Formula; Symmetry; Functional; Imaginary part of the interband dielectric function at 1.5 eV
La4 Si1 Sn1; C2/c; ML-r2SCAN; 25
In2 La9 Pd4 Sr3; Immm; ML-r2SCAN; 23
RbCd4As3; R-3m; ML-r2SCAN+rVV10; 5.4
Sc3Rh4Sn; R-3m; ML-r2SCAN; 19